Values estimated by a neural network for possibly hypothetical materials (not simulated directly)

ML-G0W0 with spin-orbit coupling run on AcLi3P2 [P-3m1, trigonal] finished: predicted energy band gap = 1.31 eV
ML-r2SCAN+rVV10 run on Ca2N–phosphorene monolayer interface finished: unrelaxed interfacial cleavage energy = 1.83 J/m²
ML-r2SCAN run on TaHf2Ca3N6 [C2/m, monoclinic] finished: compression modulus = 193 GPa
ML-r2SCAN+U run on VSr3O4 [Cmmm, orthorhombic], Sr and V on each other's sites, charge: 0 finished: formation energy of a pair of neighbouring anti-site defects = 1.10 eV